Estimates, from a fitted model

# ML-estimated band-gap energy [electron volts]; ML-estimated bulk modulus B [gigapascals]
NaI0.7Br0.3: 5.7, 17.6
NaBi0.92Sc0.08Se2: 0.68, 37.3
CdSe0.8O0.2: 1.6, 58
GdFe1.9Tb0.1BiO6: 2.0, 143
TaCoO4: 2.2, 199
Cs6Ga21Te34Cl: 1.5, 19.2
TlHoS2: 2.0, 49.4
Ag0.01Se2Si0.99: 1.8, 15.6
In0.28Ga0.72N: 2.4, 172
Mn0.65Ge1.07Bi1.94Nd0.05Te5: 0.27, 36.0
Sr2CdSb2: 0.9, 37.4
Mn0.49Mg0.51TiO3: 2.4, 170
CdCr2Te0.2S3.8: 1.6, 94
Al9HO14: 7.8, 198
K6Ta2.7Nb1.3S22: 1.9, 19.3
ScGeSe3: 1.5, 39.8